# Neural-network predictions

HfP2 (Pnma) was studied in ML-r2SCAN, where its room-temperature resistivity equals 41.8 μΩ cm.

Pt3Hf (Pnma, orthorhombic) was studied in ML-r2SCAN, where its room-temperature resistivity equals 24.5 μΩ cm.

Within ML-r2SCAN, Nb3Sn2W3 (Amm2, orthorhombic) is found to have a room-temperature resistivity of 59 μΩ cm.

Within ML-PBEsol, Pt7Sn3 (R-3, rhombohedral) is found to have a room-temperature resistivity of 50 μΩ cm.

Th3Nb9InSn3Se24 (R-3m) was studied in ML-r2SCAN, where its room-temperature resistivity equals 215 μΩ cm.

Ti3V5SbC4 (P-3m1, trigonal) was studied in ML-r2SCAN, where its room-temperature resistivity equals 40.9 μΩ cm.

HfCuGe2 (P4/nmm, tetragonal) was studied in ML-r2SCAN, where its room-temperature resistivity equals 21.1 μΩ cm.

La3GaN (Pm-3m, cubic) was studied in ML-r2SCAN, where its room-temperature resistivity equals 48 μΩ cm.